Calculated results with some random noise added

Compound; Symmetry; System; Method; Remark; Result
alpha-Al2O3; R-3c; carbon at an oxygen site next to an extra, interstitial copper atom; approximate HSE06; "C_O–Cu_i(+5) can rearrange into a lower defect; C_O–Cu_i(+5) may not be converged; C_O–Cu_i(+4) may not be converged; the host may rearrange around C_O–Cu_i(+5); a level of C_O–Cu_i may be missing"; +5/+4 level relative to the VBM 1.26 eV
4H-SiC; -; nearest-neighbor pair of a vacancy on the silicon site and germanium on the silicon site; approximate HSE06; "Ge_Si–v_Si(0) can rearrange into a lower defect; Ge_Si–v_Si can rearrange into a lower defect; v_Si can rearrange into a lower defect"; E_B (neutral) 0.1 eV
silicon; -; S in place of one Si atom; approximate HSE06; -; transition level above valence band (+2/+1) 0.85 eV
monoclinic HfO2; -; Sn_Hf substitutional defect directly beside S occupying one O site; approximate HSE06; a level of S_O–Sn_Hf may be missing; transition level above valence band (+2/0) 2.06 eV
HfZrO4; Pc; F_O-Mg_Hf pair, an ordered alloy; approximate HSE06; "the host may rearrange around F_O–Mg_Hf(+1); the host may rearrange around Mg_Hf(0)"; fixed-charge binding energy for F_O(+1) + Mg_Hf(0) → F_O–Mg_Hf(+1) 1.24 eV
monoclinic ZrO2; P21/c; one F atom in place of a host O atom and Al occupying one Zr site side by side; approximate HSE06; -; pair binding energy (Al_Zr(0) + F_O(+1) → Al_Zr–F_O(+1)) 0.11 eV
alpha-quartz SiO2; P3221; As on Si's site next to Ga on Si's site; approximate HSE06; -; binding energy (positive if they attract) (Fermi level at the valence band's top) 0.39 eV
zinc-blende GaAs; F-43m; substitutional B on the Ga sublattice paired with substitutional Ga on the As sublattice; approximate HSE06; B_Ga–Ga_As can rearrange into a lower defect; association energy for B_Ga(0) + Ga_As(-1) → B_Ga–Ga_As(-1) 0.34 eV
wurtzite GaN; -; complex of a single Cd atom replacing Ga and a single Si atom replacing Ga at nearest-neighbour separation; approximate HSE06; -; charge-neutral pair binding energy 3.23 eV
wurtzite AlN; -; Hf at a site normally held by Al adjacent to substitutional Sc on the Al site; approximate HSE06; -; ε(+1/0) referenced to the valence band edge 4.2 eV